Estimated by a model fitted to DFT

formula & theory & work of separation [J/m2] \\
\hline
cubic Mo(110) on top of tetragonal Mo2N(001) & ML-estimated r2SCAN+rVV10 & 4.23 \\
I4/mcm Hf2Si(001) on C2/m TiO(20-1) & ML-estimated r2SCAN+rVV10 & 3.31 \\
P63/mmc Os(10-11) on P42/mnm IrO2(100) & ML-estimated r2SCAN+rVV10 & 3.78 \\
cubic K3OI(110) on top of orthorhombic P(010) & ML-estimated r2SCAN+rVV10 & 0.28 \\